Estimates, from a fitted model

compound | ML-estimated CTE [10⁻⁶/K]
EuYbO3 = 8.6
Y0.01Mg3.49Bi0.38Sb1.62 = 21.6
Pd2Ge = 17.0
In0.43Rh1.57 = 10.3
Ta2MgBa3S9 = 14.7
Pr0.92Fe0.08 = 13.9
Na11Mo5N16 = 21.7
RbYO2 = 12.9
Na2CaSi4 = 19.2
Al5TaHf4 (space group Fm-3m) = 9.3
Sc2Ge4O11 = 5.1
Si2N = 4.6
I0.94Ga0.06 = 39.2
RuO3 = 9.7
NiDy2H8 = 14.4
BaP2H6O3 = 22.8
BaGeN2 = 9.1
Mg3Al0.5Ga1.5Si3O12 = 7.2
Mn0.73Zn0.27O = 10.3
PbMo2S8 = 15.3
KCr2O4 = 13.4
TiHfInN = 9.0
SiSeO4 (space group I41/amd) = 16.6
Nb2CI = 9.8
Tm0.05Mo0.95C0.88 = 5.7
Pb2CuO5 (space group Cc) = 7.6
AlC1.84Ir0.16HS6 = 19.6
Co2Se3Si3 = 8.8
PPt = 8.5
La0.82Eu0.18AlO3 = 8.5
Ni2Na2SO6 = 16.9
Ca2FeH6 = 15.8